ML estimates for materials that may not exist (not calculations):

With ML-r²SCAN, we obtain for the neutral niobium vacancy in niobium arsenide (NbAs) (I41md, No. 109) (niobium-rich environment) a formation energy of 3.78 eV.
Calculations on the neutral calcium vacancy in CaAgP (P63/mmc, No. 194) (calcium-rich environment) with ML-r²SCAN yield a formation energy of 2.67 eV.
Calculations on the neutral tin vacancy in SnTiO3 (Pbam, No. 55) (tin-rich environment) with ML-r²SCAN yield a formation energy of 2.55 eV.
Calculations on the neutral cadmium vacancy in BeCdTe2 (R3m, No. 160) (cadmium-rich environment) with ML-r2SCAN+rVV10 yield a formation energy of 2.14 eV.
With ML-r²SCAN, we obtain for the neutral oxygen vacancy in Mg3VO6 (R-3, No. 148) (oxygen-rich environment) a formation energy of -0.44 eV.
With ML-r2SCAN+rVV10, we obtain for the neutral selenium vacancy in RbLaTeSe (R3m, No. 160) (selenium-rich environment) a formation energy of 5.14 eV.
Calculations on the neutral vanadium vacancy in Th3V3N (Fd-3m, No. 227) (vanadium-rich environment) with ML-r²SCAN yield a formation energy of 1.18 eV.
Calculations on the neutral fluorine vacancy in SiCuF6 (R-3, No. 148) (fluorine-rich environment) with ML-r2SCAN+U yield a formation energy of 4.40 eV.